- Mn4GeAsP2 [Pmm2, No. 25]: ML-r2SCAN logarithmic volume derivative of the magnetic moment 1.03